A fitted model's guesses for materials that may not exist:

formula  symmetry  theory  direct absorption onset at α = 1 μm⁻¹ [eV]
HgCd2Te3  Cmc21  ML-r2SCAN shifted to the HSE06 gap  1.08